| formula | space group | case | functional | remark | result |
|---|---|---|---|---|---|
| P6/mmm LaCu2(10-10) on I-4 Cu2ZnSnS4(100) | - | - | ML-r²SCAN+rVV10 with HSE06 band edges | this method failed a lab check | n-type barrier height 0.32 eV |
| In₀.₁₂₅Ga₀.₈₇₅As₀.₈₁₂₅P₀.₁₈₇₅/ZnSTe (Te content 75%) heterostructure, coherently strained to (001)-oriented InP | - | - | ML-HSE06 + spin-orbit coupling | this method failed a lab check | barrier height for electrons going from In₀.₁₂₅Ga₀.₈₇₅As₀.₈₁₂₅P₀.₁₈₇₅ to ZnS₀.₂₅Te₀.₇₅ 0.76 eV |
| orthorhombic Nb₂PSe₆S₄ | P2₁2₁2, no. 18 | point defect As_Se | ML-r²SCAN+rVV10 with HSE06 band edges | further charges may be stable | (−1/0) level relative to the valence band maximum 0.88 eV |
| amorphous NbBP (atomic ratio Nb:B:P = 2:23:75) | - | - | ML-r2SCAN | a learned potential made the glass; the modulus is about 15% above a fully relaxed glass's | Young's modulus E 73 GPa |